# Machine-learning estimates for possibly hypothetical materials (not simulated directly)

ML-r²SCAN run on La3Pt8Sb (R3m) finished: smallest eigenvalue of the unscreened plasma frequency tensor = 2.2 eV
ML-r2SCAN+rVV10 run on Fe3Te2RhO3 (Pm) finished: smallest eigenvalue of the unscreened plasma frequency tensor = 0.4 eV
ML-r²SCAN run on Pd6Y2Si (R-3m) finished: smallest eigenvalue of the unscreened plasma frequency tensor = 3.6 eV
ML-r2SCAN+rVV10 run on Sc4Te3S (Cmmm) finished: smallest eigenvalue of the unscreened plasma frequency tensor = 1.7 eV
ML-r²SCAN run on O6PtAu5 (Immm) finished: smallest eigenvalue of the unscreened plasma frequency tensor = 1.5 eV
ML-r²SCAN run on Pd6ZnBa (P4/mmm) finished: smallest eigenvalue of the unscreened plasma frequency tensor = 3.1 eV
ML-r²SCAN run on PtRh2Co3 (Cmmm) finished: smallest eigenvalue of the unscreened plasma frequency tensor = 5.8 eV
ML-r²SCAN run on Bi4Ca2BaAs2O3 (P-1) finished: smallest eigenvalue of the unscreened plasma frequency tensor = 0.4 eV
ML-r²SCAN run on Bi2Rh2Y (P4/nmm) finished: smallest eigenvalue of the unscreened plasma frequency tensor = 3.1 eV
ML-r²SCAN run on Mn9GeP3C2 (P4/mmm) finished: smallest eigenvalue of the unscreened plasma frequency tensor = 1.9 eV
ML-r²SCAN run on Th4MgC2In (P-6m2) finished: smallest eigenvalue of the unscreened plasma frequency tensor = 1.8 eV
ML-r²SCAN run on Al2MnZr (Cmcm) finished: smallest eigenvalue of the unscreened plasma frequency tensor = 2.5 eV
ML-r2SCAN+rVV10 run on Y3Al2 (I4/mmm) finished: smallest eigenvalue of the unscreened plasma frequency tensor = 1.9 eV
ML-r²SCAN run on ZnMgRbF6 (Imma) finished: smallest eigenvalue of the unscreened plasma frequency tensor = 0.7 eV
ML-r²SCAN run on Zr6CaGe6 (Immm) finished: smallest eigenvalue of the unscreened plasma frequency tensor = 1.8 eV
ML-r²SCAN run on GaLa6S2Se3 (C2/m) finished: smallest eigenvalue of the unscreened plasma frequency tensor = 2.8 eV
ML-r²SCAN run on SnGaY (P-62m) finished: smallest eigenvalue of the unscreened plasma frequency tensor = 2.3 eV
ML-r²SCAN run on CoZrAs (Imma) finished: smallest eigenvalue of the unscreened plasma frequency tensor = 1.7 eV
ML-r²SCAN run on Y3Te2Si (C2/m) finished: smallest eigenvalue of the unscreened plasma frequency tensor = 3.0 eV
ML-r2SCAN+rVV10 run on Bi4CuRh3Ba2 (P-4m2) finished: smallest eigenvalue of the unscreened plasma frequency tensor = 2.4 eV
ML-r2SCAN+rVV10 run on PtGe4 (P4/nbm) finished: smallest eigenvalue of the unscreened plasma frequency tensor = 4.9 eV
ML-r²SCAN run on Al2Pt2Pd (R-3m) finished: smallest eigenvalue of the unscreened plasma frequency tensor = 4.9 eV
ML-r²SCAN run on Al3Rh7 (C2/m) finished: smallest eigenvalue of the unscreened plasma frequency tensor = 2.9 eV
ML-r²SCAN run on Pd3Zn (Pmmn) finished: smallest eigenvalue of the unscreened plasma frequency tensor = 3.5 eV
ML-r²SCAN run on Mo3Ag2In4 (C2/m) finished: smallest eigenvalue of the unscreened plasma frequency tensor = 2.1 eV
ML-r²SCAN run on VZr2BN (P4/mmm) finished: smallest eigenvalue of the unscreened plasma frequency tensor = 3.0 eV
ML-r²SCAN run on ScAg3Ge4 (P2/c) finished: smallest eigenvalue of the unscreened plasma frequency tensor = 3.2 eV
ML-r²SCAN run on SrCaGaCu2Si3Ni2 (C2/m) finished: smallest eigenvalue of the unscreened plasma frequency tensor = 3.2 eV
ML-r²SCAN run on Sr5CaRh2 (Immm) finished: smallest eigenvalue of the unscreened plasma frequency tensor = 2.2 eV
ML-r²SCAN run on NiCu7Al2La (P3m1) finished: smallest eigenvalue of the unscreened plasma frequency tensor = 3.4 eV
ML-r²SCAN run on InMn6 (C2/m) finished: smallest eigenvalue of the unscreened plasma frequency tensor = 2.3 eV
ML-r²SCAN run on SnPt8Pd2 (C2/m) finished: smallest eigenvalue of the unscreened plasma frequency tensor = 3.3 eV